Values estimated by a neural network for real and hypothetical materials:

Formula; Theory; Remark; Result
Co(0001)/LaGaO3(120); ML-r²SCAN+rVV10 with HSE06 band edges; -; electron barrier 2.36 eV
Co(0001)/Li2O(111); ML-r²SCAN+rVV10; this method failed a lab check; work of separation 0.66 J/m²